# Machine-learning estimates for real and hypothetical materials

At the ML-r2SCAN level, tetragonal Ti$_6$Sn$_2$H (space group I4/mmm, No. 139) shows an ε$_2$ at 1.25 eV excluding the intraband (Drude) term of 29.4.

According to ML-r2SCAN, cubic Ta$_3$Te (space group Pm$\bar{3}$n, No. 223) has an ε$_2$ at 1.25 eV excluding the intraband (Drude) term of 26.9.